Estimates, from a fitted model

Columns: ML-estimated bandgap [eV]; ML-estimated total thermal conductivity [W/(m K)]; ML-estimated Young modulus [GPa]
Ba1.624Sr0.1H2.447Cl, 3.29 1.71 47.9
Mn0.95Cd0.05Ga2S4, 3.53 3.76 62
AsBr2.4F0.6, 3.60 0.56 13.4
Cs3Mo3PO13, 3.12 1.16 37.4
LiI0.95Br0.05, 5.94 0.95 29.1
Cs2KDyCl6, 6.67 0.75 23.8
Ho0.89Dy0.11FeO3, 2.07 3.93 222
InCuS1.9Te0.1, 1.42 3.77 67
Sn0.72In0.28S, 1.21 0.84 47.2
Zn4Ga4SnS12 (#114), 2.96 2.59 65
Lu0.7Tb0.3VO4, 3.59 6.4 141
Mn0.2Cd0.8O, 2.00 4.47 128
FeP3, 0.37 17.7 297
Sr0.08Ca0.92H2O2 (#164), 6.48 10.9 51
RbBaScSe2S5, 2.13 0.94 42.1
RbCaV3O9, 2.82 1.93 59
KPr0.4Nd0.6S2, 3.43 2.17 65
Rb0.3K0.7PrS2, 3.50 2.20 62
Rb2ZnAu4S4, 2.62 0.71 24.5
YbOBr0.09I0.91, 2.72 2.35 59
MgNa2Li2Sb2, 1.31 2.06 43.6
Cs4Sn3PbBr12, 1.83 0.376 21.5
ZnFeBr0.2Cl0.8O2, 2.06 3.63 74
As1.25P0.75Te3, 0.75 0.89 45.6